The following values are all machine-learning estimates of the named functional's results, rather than calculations or measurements. Some random noise has been added.

In ML-r2SCAN, the bulk-to-interface transfer energy (dopant energy at the best interface site minus that in the semiconductor) associated with an interstitial Cr atom at the Nb (bcc)/Si(110) interface (remark: an idealized interface) is -2.5 eV.
Estimated segregation energy (negative when the best interface site is more stable than a site inside the semiconductor) for an interstitial Zn atom at the Si(001) face beneath a layer of PdGe (remark: an idealized interface) (ML-r2SCAN): -2.4 eV.
Question: For an interface between Pd3B and Si(001) containing substitutional Al (remark: an idealized interface), what is the dopant segregation energy (positive if the dopant prefers the semiconductor interior to every interface site) in ML-r2SCAN? Answer: about -2.3 eV.
Result for one Ti atom in an interstitial position placed at the amorphous TiZrO4-on-Ge(001) interface (remark: an idealized interface; a learned potential made the glass), ML-r2SCAN level, interface segregation energy: -4.9 eV.
Going by ML-r2SCAN, the dopant segregation energy (positive if the dopant prefers the semiconductor interior to every interface site) for S at a site normally held by Si at the Ag/Si(110) interface (remark: an idealized interface) should be -2.36 eV.
System: the W (bcc)/Si(001) interface with H at an interstitial site (remark: an idealized interface); functional: ML-r2SCAN; bulk-to-interface transfer energy (dopant energy at the best interface site minus that in the semiconductor): -1.4 eV.
The ML-r2SCAN number for the best-site segregation energy of an extra Nb atom between lattice sites at the plane of contact between amorphous Nb0.9Ti0.1O2.45 and SiGe(001) (remark: an idealized interface; a learned potential made the glass) is -2.4 eV.
Estimated segregation energy (best interface site versus semiconductor bulk, negative values favour pile-up) for Zn at a site normally held by Si at the interface of amorphous Ho2Si2O7 on Si(001) (remark: an idealized interface; a learned potential made the glass) (ML-r2SCAN): about -0.2 eV.
